CdS/Al0.375Ga0.625As0.8125Sb0.1875 on ZnSe0.375Te0.625(110)
functional: ML-HSE06 with spin–orbit coupling
remark: this method failed a lab check
valence band offset ΔE_v (positive if lower in Al0.375Ga0.625As0.8125Sb0.1875): -1.6 eV

InAs0.0625P0.9375/Zn0.25Cd0.1875Mg0.5625S on GaAs(110)
functional: ML-HSE06 with spin–orbit coupling
remark: this method failed a lab check
valence band offset ΔE_v (positive if lower in Zn0.25Cd0.1875Mg0.5625S): 1.8 eV

Zn0.4375Mg0.5625Se/In0.4375Ga0.5625As on InP(001)
functional: ML-HSE06 with spin–orbit coupling
remark: this method failed a lab check
valence band offset ΔE_v (positive if lower in In0.4375Ga0.5625As): -1.4 eV

In0.125Al0.3125Ga0.5625N/In0.1875Al0.8125N on Al0.1875Ga0.8125N(0001)
functional: ML-HSE06 with spin–orbit coupling
remark: this method failed a lab check
valence band offset ΔE_v (positive if lower in In0.1875Al0.8125N): 0.2 eV

In0.25Ga0.75As/GaAs0.5Sb0.5 on InP(001)
functional: ML-HSE06 with spin–orbit coupling
remark: this method failed a lab check
valence band offset ΔE_v (positive if lower in GaAs0.5Sb0.5): -0.3 eV

Si0.8125Ge0.1875/Ge on GaAs(110)
functional: ML-HSE06 with spin–orbit coupling
remark: this method failed a lab check
valence band offset ΔE_v (positive if lower in Ge): -0.5 eV

interface of AlAsSb (Sb fraction 0.75) with In0.9375Al0.0625As0.5625Sb0.4375, (001) orientation, at the in-plane lattice constant of GaSb
functional: ML-HSE06 with spin–orbit coupling
remark: this method failed a lab check
valence band offset ΔE_v (positive if lower in In0.9375Al0.0625As0.5625Sb0.4375): -0.3 eV

interface of In0.4375Ga0.5625As0.4375Sb0.5625 with AlGaAs (Al fraction 0.3125), (001) orientation, at the in-plane lattice constant of InP
functional: ML-HSE06 with spin–orbit coupling
remark: this method failed a lab check
valence band offset ΔE_v (positive if lower in Al0.3125Ga0.6875As): 0.6 eV

interface of Al0.0625Ga0.9375As0.3125P0.6875 with Ge, (110) orientation, at the in-plane lattice constant of GaAs
functional: ML-HSE06 with spin–orbit coupling
remark: this method failed a lab check
valence band offset ΔE_v (positive if lower in Ge): -0.8 eV

interface of In0.3125Al0.6875As0.6875P0.3125 with AlAsSb (Sb fraction 0.1875), (110) orientation, at the in-plane lattice constant of GaAs
functional: ML-HSE06 with spin–orbit coupling
remark: this method failed a lab check
valence band offset ΔE_v (positive if lower in AlAs0.8125Sb0.1875): -0.2 eV

interface of AlAs with InP, (001) orientation, at the in-plane lattice constant of ZnSe
functional: ML-HSE06 with spin–orbit coupling
remark: this method failed a lab check
valence band offset ΔE_v (positive if lower in InP): -0.2 eV

interface of In0.75Al0.25As0.3125P0.125Sb0.5625 with ZnCdTe (Zn fraction 0.4375), (110) orientation, at the in-plane lattice constant of Zn0.4375Mg0.5625Te
functional: ML-HSE06 with spin–orbit coupling
remark: this method failed a lab check
valence band offset ΔE_v (positive if lower in Zn0.4375Cd0.5625Te): 0.4 eV

interface of In0.625Al0.375As0.9375P0.0625 with InGaAs (In fraction 0.4375), (001) orientation, at the in-plane lattice constant of InP
functional: ML-HSE06 with spin–orbit coupling
remark: this method failed a lab check
valence band offset ΔE_v (positive if lower in In0.4375Ga0.5625As): -0.2 eV

interface of SiGe (Ge fraction 0.28125) with SiGe (Ge fraction 0.6875), (001) orientation, at the in-plane lattice constant of GaAs
functional: ML-HSE06 with spin–orbit coupling
remark: this method failed a lab check
valence band offset ΔE_v (positive if lower in Si0.3125Ge0.6875): -0.2 eV

interface of AlAsSb (Sb fraction 0.125) with In0.375Al0.625As0.25P0.75, (001) orientation, at the in-plane lattice constant of InP
functional: ML-HSE06 with spin–orbit coupling
remark: this method failed a lab check
valence band offset ΔE_v (positive if lower in In0.375Al0.625As0.25P0.75): 0.2 eV

interface of Cd0.75Mg0.25Se0.3125Te0.6875 with Ge, (001) orientation, at the in-plane lattice constant of GaAs
functional: ML-HSE06 with spin–orbit coupling
remark: this method failed a lab check
valence band offset ΔE_v (positive if lower in Ge): -0.5 eV